Learned estimates of DFT results for possibly hypothetical materials (not simulated directly):

1. tetragonal CsBCl₂ in No. 123: ML-r²SCAN+rVV10 shifted to the HSE06 gap 589 nm birefringence 0.09
2. monoclinic Rb₃LaAc₂O₆ in No. 12: ML-r²SCAN shifted to the HSE06 gap 589 nm birefringence 0.07